Surrogate-model predictions

| formula | theory | remark | interfacial work of separation [J/m^2] |
|---|---|---|---|
| Ta₆S(10-1) on A15 W(100) | estimated r2SCAN+rVV10 | - | 4.89 |
| P63/mmc Ru(10-11) on Pnma Ca3SiO(100) | estimated r2SCAN+rVV10 | this method failed a lab check: work of separation | 2.03 |
| P63/mmc Re(10-10) on P-3m1 BaMg2P2(10-11) | estimated r2SCAN+rVV10 | this method failed a lab check: work of separation | 1.95 |
| Pm-3m LuPd(100) on P-3m1 Sm2O2S(0001) | estimated r2SCAN+rVV10 | this method failed a lab check: work of separation | 2.13 |
| BaNb₇O₉(001) on Hf(10-11) | estimated r2SCAN+rVV10 | - | 2.84 |
| P63/mmc V2AlC(0001) on P-31m CaSb2O6(11-20) | estimated r2SCAN+rVV10 | this method failed a lab check: work of separation | 4.81 |
| Pt(110) on BaSnO₃(110) | estimated r2SCAN+rVV10 | this method failed a lab check: work of separation | 1.92 |
| Pm-3m Pd3Sn(100) on Fm-3m VH2(110) | estimated r2SCAN+rVV10 | - | 3.27 |